Predictions of a model fitted to DFT for materials that may not exist (not first-principles results):

[ML-DFT (r2SCAN)] ZrSi/a-SiO2 gate stack (remark: a learned potential made the glass): unrelaxed work of separation = 1.34 J/m²
[ML-r²SCAN with HSE06's shift] Sb0.6Te0.36Ge0.04 glass (remark: a learned potential made the glass; this method failed a lab check): predicted Tauc gap = 0.32 eV
[an ML model of a learned potential] tellurium aluminum oxynitride glass (Te0.55Al0.45O0.887N0.592): density = 4.26 g/cm³
[ML-r²SCAN+rVV10 with HSE06 band edges] cubic K2S(111) contacted by hexagonal MnBi(10-10) (remark: this method failed a lab check): electron barrier = 2.48 eV
[ML-DFT (r2SCAN)] La0.4Al0.36Si0.24O1.62 glass (remark: a learned potential made the glass): static dielectric constant = 13.6
[ML-DD-RSH-CAM] CaCN2 (space group P63/mmc), N vacancy (remark: further charges may be stable): transition level above valence band (+1/0) = 5.00 eV
[ML-r²SCAN+rVV10] CeRb3Te6U2 (space group C2/m): hole mass = 7.7 m_e
[ML-r²SCAN+rVV10] germanium boron oxynitride glass (Ge0.55B0.45O0.626N0.766) (remark: a learned potential made the glass): formation energy = -1.15 eV/atom
[ML-DFT (r2SCAN)] Li2MgTiSe4 (space group R-3m): mean electron effective mass = 1.04 electron masses
[ML-DFT (r2SCAN)] B0.63Te0.37 glass (remark: a learned potential made the glass): density = 4.92 g/cm³
[ML-r²SCAN+rVV10] Br6PbPrTl (space group Cm): formation energy = -1.50 eV per atom
[ML-r²SCAN+rVV10] HgPbSe (space group Cmme): formation energy = -0.33 eV per atom
[ML-r²SCAN+D3] amorphous Ge15Si16Te61Se8 (remark: a learned potential made the glass): predicted gap without tail states = 1.12 eV
[ML-DFT (r2SCAN)] F6MgRh (space group R-3), neutral missing fluorine atom (v_F), F-rich regime: formation energy = 3.26 eV
[ML-hybrid DFT (HSE06)] Ho3Nd2O20P5 (space group I41/amd) (remark: 4f levels left out): predicted band gap = 7.21 eV
[ML-HSE06 + spin-orbit coupling] In0.0625Al0.75Ga0.1875Sb/In0.375Al0.5Ga0.125Sb on GaSb(001) (remark: this method failed a lab check): hole barrier from the first layer into the second = -0.20 eV
[ML-r²SCAN with hybrid band edges] a-ScYO3 on top of InP (remark: a learned potential made the glass; this method failed a lab check): electron barrier = 2.54 eV
[ML-DFT (r2SCAN)] Ni2RbSiTi (space group P63/mmc): resistivity at 300 K = 34.9 μΩ cm
[ML-DFT (PBEsol)] ordered Ba0.75Sr0.25Pd2 (space group R3m): shear modulus = 30.6 GPa
[ML-r²SCAN+rVV10] Cl4Rb2Te (space group P4/mmm), (212) facet: ionization potential = 5.18 eV
[ML-DFT (r2SCAN)] HMoO6V (space group P-1): bulk modulus = 40.9 GPa
[ML-r²SCANh] TlCu7Ge8O8N8 (space group Cm): predicted band gap = 2.40 eV
[ML-r²SCAN+rVV10] C16H12Cl2O4 (space group P-1): formation energy = -0.24 eV per atom
[ML-r²SCAN with hybrid band edges] amorphous P0.7La0.3O2.2 on SiGe (remark: a learned potential made the glass; this method failed a lab check): electron barrier = 3.96 eV
[ML-r²SCAN with HSE06 band edges] YCu2 on 4H-SiC(000-1) (remark: this method failed a lab check): electron barrier = 2.12 eV
[ML-r²SCAN+rVV10] Sn(100) in contact with ThO2(111) (remark: this method failed a lab check): work of separation = 0.55 J/m²
[an ML model of a dielectric-dependent hybrid + spin-orbit coupling] KNbO3–PbTiO3 heterointerface, pseudomorphic on Ba0.5Ca0.5GeO3(001) (remark: this method failed a lab check): hole barrier from the first layer into the second = -1.25 eV
[ML-r²SCAN+rVV10] C19H16ClNO3 (space group P21): hole mass = 11.0 m_e
[ML-hybrid DFT (HSE06)] Cs2Nb3O16Ti3W (space group P-1): predicted band gap = 1.15 eV
[ML-r²SCAN+rVV10] F-43m AlSb(111)B on Imm2 SrSi6N8(010) (remark: this method failed a lab check): work of separation = 1.62 J/m²
[ML-DFT (r2SCAN)] B3Hf2Hg2 (space group R-3m), (10-11) facet: surface energy = 1.68 J/m²
[ML-DFT (r2SCAN)] crystalline NiW/a-Al2O3 gate stack (remark: a learned potential made the glass): unrelaxed work of separation = 2.51 J/m²